compound; space group; case; method; remark; ionization potential (IP) [eV]
(1 0 1) Al2OSe2 surface; #62; from the bulk band edges; ML-hybrid DFT (HSE06); -; 7.12
LaInW2O8; I-4; (110) surface, from the bulk band edges; ML-hybrid DFT (HSE06); -; 5.87
(0 0 1) C2H6ZnO6 surface; #14; from the bulk band edges; ML-r²SCAN+rVV10; -; 7.28
(1 1 2) Ba3Ga2O6 surface; #139; from the bulk band edges; ML-DFT (r2SCAN); -; 3.73
RbSr2AsI2; P-6m2; (20-21) surface, from the bulk band edges; ML-r²SCAN+rVV10; -; 3.51
(0 1 -1) Al2WO5 surface; #2; from the bulk band edges; ML-hybrid DFT (HSE06); -; 5.66
(1 1 2) Tm2(B2O4)3·6H2O surface; #2; from the bulk band edges; ML-hybrid DFT (HSE06); 4f levels left out; 8.22
Mg5Sn2O8F2; P21/c; (100) surface, from the bulk band edges; ML-hybrid DFT (HSE06); -; 7.61
RbScO2; R-3m; (10-14) surface, from the bulk band edges; ML-DFT (r2SCAN); -; 3.77
(11-20) Sr4SnO6 surface; #167; from the bulk band edges; ML-hybrid DFT (HSE06); -; 4.96
(0 0 1) tetragonal HfO2 surface; -; from the bulk band edges; ML-DFT (r2SCAN); -; 8.44
(1 -2 1) BaMnP2O7 surface; #2; from the bulk band edges; ML-hybrid DFT (HSE06); -; 6.84
(1 1 -3) KSrB5O9 surface; #14; from the bulk band edges; ML-hybrid DFT (HSE06); -; 7.77
(0 0 1) Ga2SnTe4 surface; #66; from the bulk band edges; ML-hybrid DFT (HSE06); -; 4.96
Rb4PbO4; P21/c; (100) surface, from the bulk band edges; ML-r²SCAN+rVV10; -; 3.41
(1 0 1) Sr3B2N4 surface; #113; from the bulk band edges; ML-hybrid DFT (HSE06); -; 3.67
(1 0 2) Ti3SnO7 surface; #11; from the bulk band edges; ML-hybrid DFT (HSE06); -; 6.38
(11-20) YNb3O9 surface; #185; from the bulk band edges; ML-DFT (r2SCAN); -; 7.40
RbSbO2; C2/c; (11-1) surface, from the bulk band edges; ML-DFT (r2SCAN); -; 4.21
(1 0 1) CdZn2Te3 surface; #9; from the bulk band edges; ML-r²SCAN+rVV10; -; 5.41
(0 1 -2) Sb3Ir3Ru2S6O6 surface; #2; from the bulk band edges; ML-DFT (r2SCAN); -; 5.12
(1 0 0) MnFe(PO4)2 surface; #31; from the bulk band edges; ML-r²SCAN+U; -; 8.34
(0 1 0) C6H4Cl3RbN2O3 surface; #11; from the bulk band edges; ML-hybrid DFT (HSE06); -; 6.38
Pa6Br16Cl8O3; P21/m; (001) surface, from the bulk band edges; ML-DFT (r2SCAN); -; 7.44
(0 1 0) Cu2HgGeS4 surface; #31; from the bulk band edges; ML-hybrid DFT (HSE06); -; 5.70
(0001) ordered Y2Zn3.5Cd0.5O7 surface; #146; from the bulk band edges; ML-DFT (r2SCAN); -; 5.70
(10-14) FrCsSiF6 surface; #166; from the bulk band edges; ML-DFT (r2SCAN); -; 8.27
SrSmAgSe3; Pnma; (100) surface, from the bulk band edges; ML-DFT (r2SCAN); 4f levels left out; 5.34
(0001) NaTe3H6F surface; #148; from the bulk band edges; ML-DFT (r2SCAN); -; 5.11
Sr2Nb2O7; Cmc21; (010) surface, from the bulk band edges; ML-hybrid DFT (HSE06); -; 7.63
(0 0 1) LaYSe3 surface; #59; from the bulk band edges; ML-hybrid DFT (HSE06); -; 5.15
(0 0 1) LiFeO2 surface; #141; from the bulk band edges; ML-hybrid DFT (HSE06); -; 5.78